Provenance: each value below was estimated by a machine-learned model emulating the named method, and none was calculated or measured. Some random noise has been added.

When an interface holding 6.4e14 atoms/cm² of boron between Au(111) and TiSi(001) (FeB structure) (remark: this method has passed no lab check, and failed one on pairs that react) is treated with estimated r²SCAN+rVV10, the impurity-modified work of separation is 2.11 J/m2.
For the relaxed work of separation for the In(101)/ScB2(10-11) (aluminium diboride structure) interface after the addition of oxygen at 6.0 atoms per nm² (remark: not checked against measurements), the estimated r2SCAN meta-GGA value is 0.92 J/m2.
Turning to an interface holding 1.1e15 atoms/cm² of chromium between Os(0001) and Pd2Si(11-21) (Fe2P structure) (remark: not checked against measurements), the estimated r2SCAN meta-GGA interfacial work of separation (both surfaces relaxed, impurity retained by the one that binds it more strongly) amounts to 3.9 J/m2.
Turning to the RuAl(110)-on-YB2(10-11) (aluminium diboride structure) interface carrying an amount of phosphorus equivalent to 0.81 ML (remark: not checked against measurements), the estimated r2SCAN meta-GGA work of adhesion (energy per area to part the interface into relaxed surfaces, leaving the impurity where the energy is lower) amounts to 2.5 J/m2.
Property: separation energy per unit area (after relaxation, impurity kept on the side that minimizes the energy); system: the Ag(111)/Nb2O5(111) (B-type pentoxide structure) boundary decorated with 3.0 atoms of oxygen per square nanometre (remark: this method failed a lab check: a work of adhesion's change between two substrates); estimated r²SCAN+rVV10 value: 1.3 J/m2.
The estimated r2SCAN meta-GGA data give the separation energy per unit area (after relaxation, impurity kept on the side that minimizes the energy) for the interface between NiAl(110) and ZrC(001) (rock salt structure) containing oxygen at a coverage of 0.42 ML (remark: not checked against measurements) as 0.5 J/m2.
Our estimated r2SCAN meta-GGA estimate of the work of separation for MoSi2(001) (molybdenum disilicide structure) coated with Al(001), with 9.8e14 zirconium atoms per square centimetre at the boundary (remark: not checked against measurements) is 3.29 J/m2.
We consider LiNbO3(11-20) (lithium niobate structure) coated with Pb(001), with 4.9 atoms/nm² of hydrogen at the boundary (remark: this method failed a lab check: a work of adhesion's change between two substrates), for which the estimated r²SCAN+rVV10 work of adhesion (energy per area to part the interface into relaxed surfaces, leaving the impurity where the energy is lower) is 0.3 J/m2.
Q: What is the estimated r2SCAN meta-GGA impurity-modified work of separation for a layer of Ag(111) on a substrate of TiO2(110) (rutile structure) with manganese at a dose of 7.8e14 cm^-2 sandwiched between them (remark: not checked against measurements)? A: 1.53 J/m2.
According to estimated r2SCAN meta-GGA, the impurity-modified work of separation for Sn(100) bonded to RuB2(210) (ruthenium diboride structure) with 1.08 ML of chromium in between (remark: not checked against measurements) equals about 2.6 J/m2.
For the Pb(111)-on-Nb-terminated NbB2(0001) (aluminium diboride structure) interface carrying 1.1e15 atoms/cm² of zirconium (remark: this method has passed no lab check, and failed one on pairs that react), the estimated r²SCAN+rVV10 work of separation is about 2.50 J/m2.
Within estimated r²SCAN+rVV10, the relaxed separation energy per unit area for the Ca(001)-on-Ga2O3(100) (β-gallia structure) interface carrying a sheet density of 1.4e15 boron atoms per cm² (remark: this method failed a lab check: a work of adhesion's change between two substrates) comes to 1.01 J/m2.
Applied to the interface between Ir(111) and Nb2O5(110) (B-type pentoxide structure) containing magnesium at 13.6 atoms per nm² (remark: this method failed a lab check: a work of adhesion's change between two substrates), estimated r²SCAN+rVV10 gives the relaxed adhesion energy (work per area to split the interface, minimized over which surface keeps the impurity) as 2.8 J/m2.
Estimated r2SCAN meta-GGA puts the impurity-modified work of separation for the Au(111)/TiN(001) (rock salt structure) interface after the addition of oxygen impurities at 1.2e15 cm⁻² (remark: not checked against measurements) at 0.0 J/m2.
Within estimated r2SCAN meta-GGA, the impurity-modified work of separation for the In(101)-on-SiC(11-20) (4H structure) interface carrying boron at a coverage of 0.92 ML (remark: not checked against measurements) comes to about 1.3 J/m2.
We consider the Ir(001)/NaF(001) (rock salt structure) interface after the addition of titanium at a dose of 4.3e14 cm^-2 (remark: this method failed a lab check: a work of adhesion's change between two substrates), for which the estimated r²SCAN+rVV10 relaxed film-substrate work of separation is 1.35 J/m2.
